These calculated values have been blurred a little, so none is exact

Within approximate HSE, a substitutional Mg impurity at the Hf site paired with a substitutional Mg impurity at the Hf site (Mg_Hf–Mg_Hf) in m-HfO₂ (remark: Mg_Hf–Mg_Hf(-4) may not be converged) is found to have a transition level above valence band (-2/-4) of 2.29 eV.